Estimated by a model fitted to DFT

1. YZn (111) [Pm-3m] with a Pd₃Sn (111) [Pm-3m] overlayer: ML-predicted r2SCAN+rVV10 separation work 2.9 J m-2
2. Mg (0001)–WO₃ (−101) (monoclinic tungsten trioxide structure) interface: ML-predicted r2SCAN+rVV10 (remark: this method failed a lab check: a work of adhesion's change between two substrates) ideal work of separation (W_sep) 1.7 J m-2
3. Mo(110) on ZrSi(210) (FeB structure): ML-predicted r2SCAN+rVV10 (remark: this method has passed no lab check, and failed one on pairs that react) ideal work of separation (W_sep) 4.3 J m-2
4. MgPd (111) [Pm-3m] with a TiN (100) [Fm-3m] overlayer: ML-predicted r2SCAN+rVV10 separation work 1.8 J m-2
5. C2/m TiO(001) on Fm-3m LiI(110): ML-predicted r2SCAN+rVV10 (remark: this method failed a lab check: work of separation) separation work 0.9 J m-2
6. Y₂Si₂O₇ (110) [C2/m] with a BaHCl (101) [P4/nmm] overlayer: ML-predicted r2SCAN+rVV10 separation work 0.7 J m-2
7. GeSb₂Te₄ (0001) [R-3m] with a Nb₂B₃ (010) [Cmcm] overlayer: ML-predicted r2SCAN+rVV10 (remark: this method failed a lab check: work of separation) separation work 2.1 J m-2
8. Na₂PtO₂ (001) [Immm] with a LaTe (100) [Fm-3m] overlayer: ML-predicted r2SCAN+rVV10 (remark: this method failed a lab check: work of separation) separation work 1.2 J m-2
9. KCl (100) [Fm-3m] with an AlN (0001)A [P6₃mc] overlayer: ML-predicted r2SCAN+rVV10 separation work 0.6 J m-2
10. PtCoO₂ (01-12) [R-3m] with a Cr₂AlC (10-10) [P6₃/mmc] overlayer: ML-predicted r2SCAN+rVV10 separation work 2.6 J m-2
11. K₂SO₄ (100) [Pnma] with a Fe (110) [Im-3m] overlayer: ML-predicted r2SCAN+rVV10 (remark: this method failed a lab check: work of separation) separation work 0.3 J m-2
12. Tl (10-11) [P6₃/mmc] with a Ti₂C (110) [Fd-3m] overlayer: ML-predicted r2SCAN+rVV10 separation work 2.6 J m-2
13. Na (110)–TiSi₂ (010) (C49 structure) interface: ML-predicted r2SCAN+rVV10 (remark: this method has passed no lab check, and failed one on pairs that react) ideal work of separation (W_sep) 1.2 J m-2
14. RuAl (110)–Ti₂N (110) (anti-rutile structure) interface: ML-predicted r2SCAN+rVV10 (remark: this method has passed no lab check, and failed one on pairs that react) ideal work of separation (W_sep) 3.6 J m-2
15. Sr₂Si (001) [Pnma] with a Bi₂SiO₅ (100) [Cmc2₁] overlayer: ML-predicted r2SCAN+rVV10 separation work 1.9 J m-2
16. HfO₂ (100) [Pca2₁] with a Co (10-10) [P6₃/mmc] overlayer: ML-predicted r2SCAN+rVV10 (remark: this method failed a lab check: work of separation) separation work 1.6 J m-2
17. V (110)–TiC (001) (rock salt structure) interface: ML-predicted r2SCAN+rVV10 (remark: this method has passed no lab check, and failed one on pairs that react) ideal work of separation (W_sep) 4.3 J m-2
18. I4/mcm Mo2B(001) on P63mc MgTe(11-20): ML-predicted r2SCAN+rVV10 (remark: this method failed a lab check: work of separation) separation work 1.7 J m-2
19. P4/mmm TiAl(001) on I4/m Nb21S8(110): ML-predicted r2SCAN+rVV10 separation work 4 J m-2
20. ThSiO₄ (110) [I4₁/amd] with a SnSe (010) [Cmcm] overlayer: ML-predicted r2SCAN+rVV10 separation work 0.4 J m-2
21. AgMg(110) on GeO2(100) (rutile structure): ML-predicted r2SCAN+rVV10 (remark: this method failed a lab check: a work of adhesion's change between two substrates) ideal work of separation (W_sep) 1.4 J m-2
22. ZnTe (100) [F-43m] with an InGaSb₂ (001) [P-4m2] [zincblende (100)] overlayer: ML-predicted r2SCAN+rVV10 separation work 0.9 J m-2
23. Ca₄Sb₂O (001) [I4/mmm] with a BiFeO₃ (11-20) [R3c] overlayer: ML-predicted r2SCAN+rVV10 separation work 1.2 J m-2
24. Rh(111) on Ti-ended Ti2GaC(0001) (211 MAX structure): ML-predicted r2SCAN+rVV10 (remark: this method has passed no lab check, and failed one on pairs that react) ideal work of separation (W_sep) 6 J m-2
25. LaYO₃ (100) [Pnma] with a NiS (02-21) [R3m] overlayer: ML-predicted r2SCAN+rVV10 (remark: this method failed a lab check: work of separation) separation work 1.2 J m-2
26. TiB (101) [Pnma] with a Co₂B (101) [I4/mcm] overlayer: ML-predicted r2SCAN+rVV10 separation work 4.6 J m-2
27. Pm-3m CuAu3(100) on Fm-3m NdTe(100): ML-predicted r2SCAN+rVV10 separation work 1.7 J m-2
28. Cd (0001)–GeO₂ (100) (rutile structure) interface: ML-predicted r2SCAN+rVV10 (remark: this method failed a lab check: a work of adhesion's change between two substrates) ideal work of separation (W_sep) 0.5 J m-2
29. WTe₂ (001) [Pmn2₁] with a Co₂B (110) [I4/mcm] overlayer: ML-predicted r2SCAN+rVV10 separation work 1.8 J m-2
30. KErTe₂ (0001) [R-3m] with a Cu (111) [Fm-3m] overlayer: ML-predicted r2SCAN+rVV10 (remark: this method failed a lab check: work of separation) separation work 0.4 J m-2
31. Pt₂Si (100) [I4/mmm] with an Ir (100) [Fm-3m] overlayer: ML-predicted r2SCAN+rVV10 separation work 4.3 J m-2
32. Pnma CoB(001) on I41md TaAs(101): ML-predicted r2SCAN+rVV10 separation work 3.5 J m-2